Estimates from a network trained on simulations for real and hypothetical materials:

Au1 Sb3 Sr2 (space group Fmmm, No. 69) by ML-r²SCAN -> interband part of Im ε(ω) at a photon energy of 2 eV 16
Ru2 Sc2 Ti1 (space group Cmmm, No. 65) by ML-r²SCAN -> interband part of Im ε(ω) at a photon energy of 2 eV 25
Ba9Si2NO3 (space group Fm-3m) by ML-r²SCAN+rVV10 -> interband part of Im ε(ω) at a photon energy of 2 eV 8
Nd1 Pd1 Zn1 (space group Pnma, No. 62) by ML-r²SCAN -> interband part of Im ε(ω) at a photon energy of 2 eV 15
Ca2 Ga4 Pd3 Sr1 (space group P4̄m2, No. 115) by ML-r²SCAN -> interband part of Im ε(ω) at a photon energy of 2 eV 10
Sc2MnCo3 (space group P63/mmc) by ML-r²SCAN -> interband part of Im ε(ω) at a photon energy of 2 eV 23
Mg3 Rh4 Sc5 Zn1 (space group Fm3̄m, No. 225) by ML-r²SCAN -> interband part of Im ε(ω) at a photon energy of 2 eV 13
Ag1 Ir1 La2 P1 Si1 (space group I4₁md, No. 109) by ML-r²SCAN -> interband part of Im ε(ω) at a photon energy of 2 eV 12
Mg3Sn5 (space group P4/mmm) by ML-r²SCAN -> interband part of Im ε(ω) at a photon energy of 2 eV 17
Cu2 Hf1 Ir1 (space group P4/mmm, No. 123) by ML-r²SCAN -> interband part of Im ε(ω) at a photon energy of 2 eV 26
Zr6ON (space group P-31c) by ML-r²SCAN -> interband part of Im ε(ω) at a photon energy of 2 eV 21
Al2 Si1 Sn1 (space group P4/mmm, No. 123) by ML-r²SCAN -> interband part of Im ε(ω) at a photon energy of 2 eV 28
Bi1 Hf1 Rh1 (space group Pnma, No. 62) by ML-r²SCAN+rVV10 -> interband part of Im ε(ω) at a photon energy of 2 eV 20
TiPd6Al (space group P4/mmm) by ML-r²SCAN -> interband part of Im ε(ω) at a photon energy of 2 eV 41
Ni2 Sc5 Se2 (space group Cmce, No. 64) by ML-r²SCAN -> interband part of Im ε(ω) at a photon energy of 2 eV 11
Al4 Ca2 Cu6 Zn3 (space group P3̄m1, No. 164) by ML-r²SCAN -> interband part of Im ε(ω) at a photon energy of 2 eV 13
Au1 Sc1 Zn2 (space group P4/mmm, No. 123) by ML-r²SCAN -> interband part of Im ε(ω) at a photon energy of 2 eV 13
Au4 La3 Zn2 (space group C2/m, No. 12) by ML-r²SCAN -> interband part of Im ε(ω) at a photon energy of 2 eV 10
Sc9Ti4Pt2 (space group I4/m) by ML-r²SCAN -> interband part of Im ε(ω) at a photon energy of 2 eV 18
Ag1 Al6 Pd5 (space group Cmmm, No. 65) by ML-r²SCAN -> interband part of Im ε(ω) at a photon energy of 2 eV 1.8
La1 Te6 Y5 (space group C2/m, No. 12) by ML-r²SCAN -> interband part of Im ε(ω) at a photon energy of 2 eV 2.8
Al1 Rh5 Si2 Sm2 (space group P4/mbm, No. 127) by ML-r²SCAN -> interband part of Im ε(ω) at a photon energy of 2 eV 17
Al3 Ga1 Sr4 (space group Pmm2, No. 25) by ML-r²SCAN -> interband part of Im ε(ω) at a photon energy of 2 eV 11
Al2 Pt5 Zr1 (space group I4/mmm, No. 139) by ML-r²SCAN -> interband part of Im ε(ω) at a photon energy of 2 eV 21